Estimates, from a fitted model

# ML-estimated fundamental gap [eV]; ML-estimated room-temperature thermal conductivity [W/(m K)]; ML-estimated Debye temperature [K]; ML-estimated formation enthalpy [eV atom⁻¹]
Cu₁.₉₂O₀.₇₈P₀.₂₅₅As₀.₀₄₅ 1.81 2.66 248 -0.55
Sc₀.₄In₁.₆S₃ (Cc, monoclinic) 1.78 1.44 269 -1.01
Sr₁.₇Mg₀.₃GaNbO₆ 3.78 2.95 479 -3.02
CsF₀.₉₄Cl₀.₀₆ 9.35 0.71 171 -2.85
Si₀.₀₃Ge₀.₄₇PbSe₀.₃₅S₀.₁₅ (Fm3̄m, cubic) 0.57 2.80 136 -0.22
Lu₀.₂Pr₀.₈VO₄ 3.34 5.4 388 -3.14
Ge₂S₂.₅₅Se₀.₄₅ 2.35 1.90 204 -0.40
In0.2Ga0.8AsS4 2.69 2.04 231 -0.40